1. rhombohedral B13C2 (0001) grown on hexagonal lanthanum (0001): ML-r2SCAN+rVV10 contact potential 1.91 eV
2. P-6m2 WC(10-11) on Immm Ti3B4(001): ML-r2SCAN+rVV10 contact potential 0.37 eV
3. hexagonal niobium nitride (10-11) grown on orthorhombic nickel monoboride (010), coincidence cell 4: ML-r2SCAN+rVV10 contact potential -1.49 eV
4. Pm-3m TiTc(100) on P63/mmc Hf(0001): ML-r2SCAN+rVV10 contact potential -0.31 eV